Predictions of a model fitted to DFT for known or invented materials (not calculations)

We ran ML-r2SCAN meta-GGA on MnSi4Se8 (Pa-3) and found that its hole effective mass is 4.0 m0.
We ran ML-r2SCAN meta-GGA on Nb3Pd3Ir2 (Pmmm) and found that its ΔH_f is -0.40 eV/atom.